These calculated values have been blurred a little, so none is exact

HfO2 (space group Pca21), C on O's site next to N on O's site by approximate HSE06 hybrid DFT (remark: C_O–N_O(+5) may not be converged; the host may rearrange around C_O(+6); C_O(+6) may not be converged) → binding energy (positive if they attract) (C_O(+6) + N_O(-1) → C_O–N_O(+5)) 3.01 eV
α-aluminum(III) oxide, Ga(Al)–La(Al) pair by approximate HSE06 hybrid DFT (remark: some electrons of Ga_Al(-2) may be the host's own) → binding energy (positive if they attract) (Ga_Al(-2) + La_Al(0) → Ga_Al–La_Al(-2)) 0.17 eV
wurtzite GaN (space group P63mc), C on N's site next to interstitial F by approximate HSE06 hybrid DFT (remark: C_N–F_i(+1) can rearrange into a lower defect; the host may rearrange around C_N–F_i(+1); C_N–F_i can rearrange into a lower defect) → transition level above valence band (+1/0) 0.29 eV